Machine-learned estimates follow: all values approximate what the named method would give, and none is a calculation or measurement. Some random noise has been added.

Density functional theory with estimated r2SCAN+rVV10 puts the relaxed work of separation (cost per unit area of detaching the film, with the impurity on the more favourable face) for the Ta(110)/TiSi2(010) (C54 structure) interface after the addition of 7.9 Al atoms per square nanometre (remark: this method has passed no lab check, and failed one on pairs that react) at 3.0 J/m2.
The estimated HSE06 value of the capture energy (drop in energy on adding one neutral interstitial to the neutral cluster) for a vacancy with four Te on neighbouring lattice sites in germanium after capturing the C_i defect is 0.5 eV.
This section concerns Ta at an interstitial site sitting between the NiGe film and the Si(001) surface (remark: an idealized interface), whose segregation energy (energy change on moving the dopant from inside the semiconductor to its most stable interface site) in estimated r2SCAN is -2.16 eV.
The interface segregation energy (referenced to the dopant inside the semiconductor, negative if the best interface site attracts it) that estimated r2SCAN assigns to F at an interstitial site at the buried interface of BaGe6-covered Si(110) (remark: an idealized interface) is -2.9 eV.
Estimated r2SCAN puts the bulk-to-interface transfer energy (dopant energy at the best interface site minus that in the semiconductor) for an interface between TaNi2 and SiGe(001) containing interstitial S (remark: an idealized interface) at -1.7 eV.
What does estimated HSE06 give for the binding energy (separated minus paired, all defects neutral) of interstitial Cr and a single vanadium interstitial in adjacent positions in the GaN (P63mc) lattice? 2.57 eV.
For BN (P63/mmc) containing the Bi_N substitutional defect and the Sb-on-N substitution as nearest neighbours, estimated HSE06 gives the neutral-pair binding energy (positive when the pair is more stable than its separate neutral parts) as 1.52 eV.
For a single Ba atom replacing Ti with F on the O sublattice as its nearest neighbour in SrTiO3, the binding energy (cost of moving the two defects far apart, all species neutral) at the estimated HSE06 level of theory is about 4.2 eV.
[estimated r2SCAN] The relaxed separation work (lower of the values for leaving the impurity on the film or on the substrate) for an interface holding O at an areal density of 6.4 nm^-2 between NiAl(110) and LaAlO3(10-10) (rhombohedral perovskite structure) (remark: not checked against measurements) is 1.2 J/m².
The segregation energy (energy change on moving the dopant from inside the semiconductor to its most stable interface site) that estimated r2SCAN assigns to the RuO2 (rutile type)/Si(110) heterointerface hosting Sb on the Si sublattice (remark: an idealized interface) is about -0.57 eV.
We report the estimated r2SCAN+rVV10 work of separation (relaxed, with the impurity staying on whichever surface gives the lower energy) for B-ended aluminium diboride-type HfB2(0001) coated with Al3Sc(111), with Ti at a coverage of 0.62 ML at the boundary (remark: this method has passed no lab check, and failed one on pairs that react) as about 4.0 J/m².
The neutral-interstitial binding energy for an extra W atom between lattice sites trapped by a complex of one vacancy and four In on adjoining lattice sites in silicon, according to estimated HSE06, is about 1.5 eV.
In estimated HSE06, the defect binding energy (pair and separate parts all uncharged, positive means bound) associated with the nearest-neighbour pair of the S_N substitutional defect and interstitial N in GaN is 1.69 eV.
Next is a defect pair in hexagonal La2O3 with the B interstitial next to interstitial Ta, where estimated HSE06 puts the association energy (energy released on pairing, with all species neutral) at 2.15 eV.
With estimated HSE06, the pair binding strength (energy by which the neutral pair lies below its separate neutral constituents) for the Li_i defect paired with substitutional Ru at nearest-neighbour distance in silicon is 1.29 eV.
For a system consisting of a layer of Ir(111) on a substrate of MgWO4(010) (wolframite structure) with S at 2.9 atoms per nm² sandwiched between them (remark: not checked against measurements), the estimated r2SCAN interfacial work of separation is 0.1 J/m².
